monoclinic Rb2MgZnP2 [C2/m] | ML-HSE06 hybrid DFT | estimated VBM–CBM gap 1.83 eV
trigonal Sc4Co2O9 [P-3c1] | ML-HSE06 hybrid DFT | estimated VBM–CBM gap 4.15 eV
tetragonal Zr2RuHfBi2 [I-42d] | ML-GW (G₀W₀@r2SCAN) | estimated VBM–CBM gap 0.83 eV
Cs2NpI2Br4 [I4/mmm] | ML-HSE06 hybrid DFT | estimated VBM–CBM gap 2.72 eV
tetragonal Ba2SrCu2HgO6 [P4/mmm] | ML-HSE06 hybrid DFT | estimated VBM–CBM gap 1.88 eV
monoclinic MgBeZrSiN4 [Pc] | ML-DD-r2SCANH with spin-orbit coupling | estimated VBM–CBM gap 4.74 eV
rhombohedral ordered CdSe0.75Te0.25 [R3m] | ML-DD-r2SCANH with spin-orbit coupling | estimated VBM–CBM gap 1.15 eV
triclinic NiCoP4O12 [P1] | ML-HSE06 hybrid DFT | estimated VBM–CBM gap 4.92 eV
tetragonal Nb2Zn2Co2Si2P2S13 [I-42d] | ML-HSE06 hybrid DFT | estimated VBM–CBM gap 1.86 eV
rhombohedral YMgTlF6 [R3] | ML-HSE06 hybrid DFT | estimated VBM–CBM gap 6.46 eV
hexagonal V3Sb2S6 [P63/mcm] | ML-HSE06 hybrid DFT | estimated VBM–CBM gap 0.00 eV
Cu2MgTeO4 [P-3m1] | ML-HSE06 hybrid DFT | estimated VBM–CBM gap 1.44 eV
tetragonal Rb2MoO4 [I-4] | ML-HSE06 hybrid DFT | estimated VBM–CBM gap 5.97 eV
La2HgCoO6 [R-3] | ML-HSE06 hybrid DFT | estimated VBM–CBM gap 1.86 eV
monoclinic CaYZn2CN2F7 [P21/m] | ML-HSE06 hybrid DFT | estimated VBM–CBM gap 5.15 eV
monoclinic Ga2Al2Gd2O9 [P21/m] | ML-HSE06 hybrid DFT | estimated VBM–CBM gap 5.71 eV
cubic Ca2Th2C3 [I213] | ML-HSE06 hybrid DFT | estimated VBM–CBM gap 1.01 eV
orthorhombic Li2CaTe2 [Fmmm] | ML-G0W0 with spin-orbit coupling | estimated VBM–CBM gap 3.30 eV
monoclinic TeH8C9S2 [P21/c] | ML-HSE06 hybrid DFT | estimated VBM–CBM gap 2.45 eV
monoclinic Zn30NiTe4Mo2Pt [P2/m] | ML-HSE06 hybrid DFT | estimated VBM–CBM gap 0.00 eV
monoclinic Li3Sr2SbO6 [C2/m] | ML-PBE0 | estimated VBM–CBM gap 5.58 eV
monoclinic Mn3Zn2Ge5Se4S6 [P21/c] | ML-HSE06 hybrid DFT | estimated VBM–CBM gap 1.66 eV
rhombohedral LuCuO2 [R-3m] | ML-HSE06 hybrid DFT | estimated VBM–CBM gap 3.86 eV
tetragonal CoSn3(AsO4)4 [P-421m] | ML-HSE06 hybrid DFT | estimated VBM–CBM gap 2.18 eV
monoclinic SrGeI4 [C2/m] | ML-HSE06 hybrid DFT | estimated VBM–CBM gap 3.07 eV
tetragonal K3ZnH5 [I4/mcm] | ML-HSE06 hybrid DFT | estimated VBM–CBM gap 4.66 eV
MgIn2Se4 [Fd-3m] | ML-HSE06 hybrid DFT | estimated VBM–CBM gap 1.76 eV
monoclinic Rb2ScHfSe4 [P2/m] | ML-HSE06 hybrid DFT | estimated VBM–CBM gap 0.00 eV
tetragonal Na4USe5 [I4/m] | ML-HSE06 hybrid DFT | estimated VBM–CBM gap 1.48 eV
Ba3CrNp2O9 [P-3m1] | ML-HSE06 hybrid DFT | estimated VBM–CBM gap 2.47 eV
monoclinic Na2LaPuSc4MnS11 [P21/c] | ML-HSE06 hybrid DFT | estimated VBM–CBM gap 1.78 eV
rhombohedral Ba3SbO6 [R-3] | ML-HSE06 hybrid DFT | estimated VBM–CBM gap 0.00 eV